Formula & Symmetry & Theory & Hole mass [m_e] \\
\hline
magnesium scandium sulfide (MgSc₂S₄) & C2/m, No. 12 & ML-r²SCAN & 0.78 \\